Predictions of a model fitted to DFT for known or invented materials (not first-principles results)

ML-r²SCAN run on MgAl₂O₄ in Fd3̄m, (110)-oriented surface finished: surface energy = 1.98 J/m2
ML-r2SCAN+rVV10 run on ordered BaGe₁.₅Si₀.₅ in Imm2, (031)-oriented surface finished: surface energy = 0.62 J/m2
ML-r²SCAN run on K₆LaSb₃ in R3̄m, (101̄4)-oriented surface finished: surface energy = 0.29 J/m2
ML-r²SCAN run on MgTiVN₃ in P6₃mc, (112̄0)-oriented surface finished: surface energy = 1.94 J/m2
ML-r2SCAN+rVV10 run on Tl₆PdGe₄Cl₂₄ in Cm, (010)-oriented surface finished: surface energy = 0.17 J/m2
ML-r²SCAN run on LaCa in P63/mmc, (10-13) surface finished: surface energy = 0.66 J/m2
ML-r²SCAN run on Ni₆Sn₂B in Fm3̄m, (110)-oriented surface finished: surface energy = 1.57 J/m2
ML-r²SCAN run on ordered PbS₀.₅Se₀.₅ in R3̄m, (101̄7)-oriented surface finished: surface energy = 0.29 J/m2
ML-r2SCAN+rVV10 run on Dy₉In₂GaC₃ in Immm, (112)-oriented surface finished: surface energy = 1.49 J/m2
ML-r²SCAN run on Ni3Ge4O7 in Cmc21, (710) surface finished: surface energy = 0.52 J/m2
ML-r²SCAN run on Pt₂VSc₃ in R3̄m, (101̄1)-oriented surface finished: surface energy = 1.61 J/m2
ML-r²SCAN run on Mg₆Sc₄NiPt in P4/mmm, (103)-oriented surface finished: surface energy = 1.07 J/m2
ML-r²SCAN run on CsIr₃O₆ in P6₃/m, (123̄0)-oriented surface finished: surface energy = 0.71 J/m2
ML-r²SCAN run on Rb₇LiSn₈O₁₂ in P1, (110)-oriented surface finished: surface energy = 0.34 J/m2
ML-r2SCAN+rVV10 run on GdInO₃ in Pnma, (121)-oriented surface finished: surface energy = 1.49 J/m2
ML-r2SCAN+rVV10 run on K2CaCdI6 in P21/c, (10-1) surface finished: surface energy = 0.25 J/m2